Task: estimate the ML-DFT-r2SCAN result for the Mg$_{11}$ZrSn$_{3}$Pt(010) surface [Cmmm, #65].
Answer: surface energy σ 0.69 J m-2

Task: estimate the ML-r²SCAN+rVV10 result for K$_{2}$Th$_{3}$Ag$_{6}$SnPd$_{2}$ [P4/mmm, #123].
Answer: bulk elastic modulus 41.4 GPa